Properties predicted by machine learning for known or invented materials.

ML-DFT (r2SCAN) gives TaMn2 (space group P63/mmc) a σ_abs/V for a small spherical nanoparticle in water at λ = 400–700 nm of 11.0 μm²/μm³.